Q: What does ML-DFT-r2SCAN give for AgCuSb [F-43m]?
A: The phonon-limited resistivity at 300 K is 10 μΩ cm.

Q: What does ML-DFT-r2SCAN give for NiN [Pnma]?
A: The phonon-limited resistivity at 300 K is 31 μΩ cm.

Q: What does ML-DFT-r2SCAN give for trigonal Ca7LaIn3P3Pd [P-3m1]?
A: The phonon-limited resistivity at 300 K is 71 μΩ cm.

Task: estimate the ML-DFT-r2SCAN result for cubic Pd6Sc2O [Fm-3m].
Answer: phonon-limited resistivity at 300 K 25 μΩ cm

Task: estimate the ML-DFT-PBEsol result for V2CrSb [Fm-3m].
Answer: phonon-limited resistivity at 300 K 49 μΩ cm

Task: estimate the ML-DFT-r2SCAN result for trigonal Cu2Sr [P-3m1].
Answer: phonon-limited resistivity at 300 K 10 μΩ cm

Task: estimate the ML-DFT-PBEsol result for triclinic ordered TaSi3.5Ge0.5Mo [P-1].
Answer: phonon-limited resistivity at 300 K 33 μΩ cm

Task: estimate the ML-DFT-r2SCAN result for Sc2InTe [P63/mmc].
Answer: phonon-limited resistivity at 300 K 40 μΩ cm

Task: estimate the ML-DFT-r2SCAN result for tetragonal Co6AlBe6Sc3Zr3 [I4/mmm].
Answer: phonon-limited resistivity at 300 K 43 μΩ cm

Task: estimate the ML-DFT-r2SCAN result for hexagonal Sn2Pd6P [P-62m].
Answer: phonon-limited resistivity at 300 K 20 μΩ cm

Q: What does ML-DFT-r2SCAN give for Al5Ag8Pd5Au2 [Pmma]?
A: The phonon-limited resistivity at 300 K is 9 μΩ cm.

Task: estimate the ML-DFT-r2SCAN result for Mg6Ti2MnSi [R-3m].
Answer: phonon-limited resistivity at 300 K 54 μΩ cm

Task: estimate the ML-DFT-r2SCAN result for monoclinic IrLaSr [P21/m].
Answer: phonon-limited resistivity at 300 K 44 μΩ cm

Q: What does ML-DFT-r2SCAN give for tetragonal TaScN2 [P4/mmm]?
A: The phonon-limited resistivity at 300 K is 21 μΩ cm.

Task: estimate the ML-DFT-r2SCAN result for Pr2U6CuIr3 [P6/mmm].
Answer: phonon-limited resistivity at 300 K 142 μΩ cm

Q: What does ML-DFT-r2SCAN give for tetragonal Mn5WTi4 [P4/mmm]?
A: The phonon-limited resistivity at 300 K is 19 μΩ cm.